Rough figures, taken from calculations and perturbed at random.

According to approximate hybrid DFT (HSE06), the binding energy (positive if they attract) (between neutral defects) for the oxygen-aluminum pair (O_i–Al_Ga) in monoclinic IGZO (P2/m, monoclinic, compositionally ordered alloy) equals about 0.5 eV.
For the nitrogen-boron pair (N_i–B_Ga) in wurtzite gallium nitride (P63mc, hexagonal), we find the approximate hybrid DFT (HSE06) transition level above valence band (+1/0) to be 1.25 eV.
In approximate hybrid DFT (HSE06), the binding energy (positive if they attract) (between neutral defects) associated with the gallium-gallium pair (Ga_Al–Ga_Al) in θ-alumina (C2/m, monoclinic) is -0.33 eV.
Estimated electron barrier for TiCu deposited on c-BN(001) (remark: this method failed its lab check) (approximate r2SCAN with HSE06 band edges): about 3.5 eV.
If you need the conduction offset (film less substrate) for Fm-3m GeTe(110) on R-3m B6As(10-11), approximate r2SCAN+rVV10 with HSE06 band edges gives -1.28 eV.
What does approximate hybrid DFT (HSE06) give for the segregation energy (from the interior of Si) of substitutional N on Ge or Si sites at the Si0.5Ge0.5/Si(001) interface (1.69×10¹⁴/cm²) (remark: another sort of site lies lower; the alloy is an ordered stand-in)? -0.2 eV.
For the binding energy (positive if they attract) (Al_Mg(+1) + F_O(+1) → Al_Mg–F_O(+2)) of Al on Mg's site next to F on O's site in MgO (Fm-3m), approximate PBE0 yields -0.45 eV.
We report the approximate hybrid DFT (HSE06) partition energy (inside Al0.5Ga0.5As less inside GaAs) for In in place of Al or Ga at the interface of Al0.5Ga0.5As on GaAs(001) (1.56×10¹⁴ per cm²) as about -0.1 eV.
The table lists the approximate DFT (r2SCAN) unrelaxed work of separation for a film of crystalline Au3Ni on a-Al2O3, interfacial oxygen 4.5 nm⁻² (remark: a learned potential made the glass) as 1.35 J/m².
For cubic SrTiO3(100) deposited on cubic SnF3(100), we find the approximate r2SCAN+rVV10 with HSE06 band edges conduction offset (film less substrate) to be -0.68 eV.
The approximate dielectric-dependent hybrid with spin–orbit coupling data give the electron barrier from the first layer into the second for Ag0.5Na0.5NbO3/KNb0.25Ta0.75O3 on a (001) Na0.5Ag0.5NbO3 substrate (remark: this method failed a lab check: barrier for electrons) as 0.07 eV.
If you need the segregation energy (from the interior of Si0.75Ge0.25) for Sb in place of Ge or Si at the interface of Si on Si0.75Ge0.25(001) (1.66×10¹⁴ per cm²) (remark: the alloy is an ordered stand-in), approximate hybrid DFT (HSE06) gives about -0.02 eV.
Density functional theory with approximate r2SCAN with HSE06 band edges puts the electron barrier for Ta2Si deposited on Si(111), with N segregated at the interface (remark: this method failed its lab check) at about 0.4 eV.
The approximate hybrid DFT (HSE06) prediction for the binding energy (positive if they attract) (between neutral defects) of the tantalum-phosphorus pair (Ta_W–P_Se) in 2H-tungsten diselenide is about 0.2 eV.
